Estimates for ideal, clean interfaces

{"formula": "Pm-3m VRh3(100) on Cmcm YSi(001)", "xc": "ML-r²SCAN+rVV10", "work of separation [J/m²]": 3.66}
{"formula": "film of YbSi2(11-21) on GaP(110)", "xc": "ML-r²SCAN+rVV10", "remark": "this method failed a lab check: work of separation", "work of separation [J/m²]": 1.21}
{"formula": "Pm-3m PrCd(111) on Fm-3m Cu(111)", "xc": "ML-r²SCAN+rVV10", "work of separation [J/m²]": 2.34}
{"formula": "film of Ir(111) on MnPt(110)", "xc": "ML-r²SCAN+rVV10", "work of separation [J/m²]": 4.62}
{"formula": "film of LaZn5(10-10) on NbAs2(20-1)", "xc": "ML-r²SCAN+rVV10", "work of separation [J/m²]": 2.61}
{"formula": "film of ZrSiS(001) on LuIr2(100)", "xc": "ML-r²SCAN+rVV10", "work of separation [J/m²]": 2.2}
{"formula": "P42/mnm SnO2(101) on R-3m Ba3P2O8(0001)", "xc": "ML-r²SCAN+rVV10", "work of separation [J/m²]": 0.57}
{"formula": "Im-3m Ir3Ge7(100) on Pnma TiB(210)", "xc": "ML-r²SCAN+rVV10", "work of separation [J/m²]": 3.16}
{"formula": "interface between Ce(001) and TiN(001)", "xc": "ML-r²SCAN+rVV10", "remark": "this method has passed no lab check, and failed one on pairs that react", "work of separation [J/m²]": 2.16}
{"formula": "film of Ag(111) on NdMg2(110)", "xc": "ML-r²SCAN+rVV10", "work of separation [J/m²]": 1.9}
{"formula": "film of cubic TaN(100) on Ba3TiS5(001)", "xc": "ML-r²SCAN+rVV10", "remark": "this method failed a lab check: work of separation", "work of separation [J/m²]": 0.93}
{"formula": "film of Zr3Te(100) on CoAl2O4(100)", "xc": "ML-r²SCAN+rVV10", "remark": "this method failed a lab check: work of separation", "work of separation [J/m²]": 2.99}
{"formula": "film of V3Si(100) on BeTe(110)", "xc": "ML-r²SCAN+rVV10", "remark": "this method failed a lab check: work of separation", "work of separation [J/m²]": 1.58}
{"formula": "film of HfH2(112) on BaBr2(001)", "xc": "ML-r²SCAN+rVV10", "remark": "this method failed a lab check: work of separation", "work of separation [J/m²]": 0.65}
{"formula": "film of Pt3Si(10-1) on BaMoO3(110)", "xc": "ML-r²SCAN+rVV10", "work of separation [J/m²]": 1.65}
{"formula": "P6/mmm YB2(11-20) on P4/mmm TiAlN2(110) [rock salt (100)]", "xc": "ML-r²SCAN+rVV10", "work of separation [J/m²]": 2.04}
{"formula": "film of LaRh2(111) on Mo2GaC(0001)", "xc": "ML-r²SCAN+rVV10", "work of separation [J/m²]": 3.29}
{"formula": "film of HfH2(112) on BaHI(001)", "xc": "ML-r²SCAN+rVV10", "remark": "this method failed a lab check: work of separation", "work of separation [J/m²]": 0.42}
{"formula": "film of TaC(100) on Ni2B(211)", "xc": "ML-r²SCAN+rVV10", "work of separation [J/m²]": 3.36}
{"formula": "TiAl(101) on PdCoO2(01−12) (delafossite structure)", "xc": "ML-r²SCAN+rVV10", "remark": "this method has passed no lab check, and failed one on pairs that react", "work of separation [J/m²]": 3.55}
{"formula": "film of TbMg(111) on YRh2(111)", "xc": "ML-r²SCAN+rVV10", "work of separation [J/m²]": 3.53}
{"formula": "film of Ti3AlC(100) on AgLaOS(001)", "xc": "ML-r²SCAN+rVV10", "remark": "this method failed a lab check: work of separation", "work of separation [J/m²]": 2.58}
{"formula": "film of Cr2AlC(0001) on Ag2BaS2(0001)", "xc": "ML-r²SCAN+rVV10", "remark": "this method failed a lab check: work of separation", "work of separation [J/m²]": 1.88}
{"formula": "interface between RuAl(110) and α-cristobalite-structured SiO2(111)", "xc": "ML-r²SCAN+rVV10", "remark": "this method failed a lab check: a work of adhesion's change between two substrates", "work of separation [J/m²]": 0.98}